{"compound": "MnRu3Ge2", "space_group": "Fmm2", "method": "ML-r²SCAN", "C66 [GPa]": 94.1}
{"compound": "AgIn2AsS2", "space_group": "Cc", "method": "ML-r2SCAN+rVV10", "C66 [GPa]": 13.0}
{"compound": "Ru4AlGa", "space_group": "Pmc2_1", "method": "ML-r²SCAN", "C66 [GPa]": 114.1}
{"compound": "ScMn5Ag2", "space_group": "I4/mmm", "method": "ML-r²SCAN", "C66 [GPa]": 49.1}
{"compound": "Cu4MnS5", "space_group": "I4/mmm", "method": "ML-r²SCAN", "C66 [GPa]": 36.9}
{"compound": "MoPd2Au", "space_group": "P4/mmm", "method": "ML-r²SCAN", "C66 [GPa]": 43.1}
{"compound": "Ir3SnBi2", "space_group": "Cmcm", "method": "ML-r²SCAN", "C66 [GPa]": 63.7}
{"compound": "Mn2V3Sb(PO4)6", "space_group": "P1", "method": "ML-r2SCAN+U", "C66 [GPa]": 57.2}
{"compound": "Cu9SbAs2S12", "space_group": "I-42m", "method": "ML-r²SCAN", "C66 [GPa]": 41.0}
{"compound": "Sc5NBi2Sb", "space_group": "P4/mmm", "method": "ML-r²SCAN", "C66 [GPa]": 49.4}
{"compound": "BaCoSb", "space_group": "P4/nmm", "method": "ML-r2SCAN+rVV10", "C66 [GPa]": 28.8}
{"compound": "BaNF", "space_group": "C2/m", "method": "ML-r²SCAN", "C66 [GPa]": 27.5}
{"compound": "Ag2Al2OS3", "space_group": "C2", "method": "ML-r²SCAN", "C66 [GPa]": 26.5}
{"compound": "CaICl (calcium chloride iodide)", "space_group": "Pnma", "method": "ML-r2SCAN+rVV10", "C66 [GPa]": 11.8}
{"compound": "Cd12As7Te2", "space_group": "P4/mmm", "method": "ML-r²SCAN", "C66 [GPa]": 19.2}
{"compound": "MgTi2Si2", "space_group": "I4mm", "method": "ML-r²SCAN", "C66 [GPa]": 82.1}